Estimates for ideal, clean interfaces

compound & method & work of separation W_sep [J/m²] \\
\hline
tetragonal HfSiS (001)/tetragonal zirconium silicon selenide (001) stack & ML-predicted r2SCAN+rVV10 & 1 \\
orthorhombic LaAsTe (001)/tetragonal Th₂N₂Te (102) stack & ML-predicted r2SCAN+rVV10 & 1.1 \\